Machine-learning estimates, not calculations

diamond-cubic Ge, Fe–P defect pair (Fe$_{i}$–P$_{Ge}$) | ML-predicted HSE06 | binding energy (positive if they attract) (Fermi level at mid-gap): -0.04 eV
wurtzite AlN, Sc–Cd defect pair (Sc$_{Al}$–Cd$_{Al}$) | estimated HSE06 | binding energy (positive if they attract) (between neutral defects): 0.07 eV
wurtzite GaN (P63mc), vacancy of Ga next to interstitial Cr | ML-estimated HSE06 | binding energy (positive if they attract) (v_Ga(-2) + Cr_i(+1) → v_Ga–Cr_i(-1)): 4.82 eV
m-O$_2$Zr, H–W defect pair (H$_{i}$–W$_{Zr}$) | estimated HSE06 | binding energy (positive if they attract) (between neutral defects): 1.61 eV